Values estimated by a neural network for real and hypothetical materials (not calculations)

Ga2GeO5 (space group C2/c), (11-1) slab by ML-r²SCAN => ionization potential (IP) 7.66 eV
YNaGeSe4 (space group P21) by ML-DD-r2SCANH with spin-orbit coupling => predicted E_g 2.90 eV
Hf3FeBiBa3O12 (space group Cmm2) by ML-PBEsol+U => static dielectric constant 46.3
PbO (lead oxide) (space group Pnma), (011) slab, from the bulk band edges by ML-r2SCAN+rVV10 => ionization potential (IP) 4.90 eV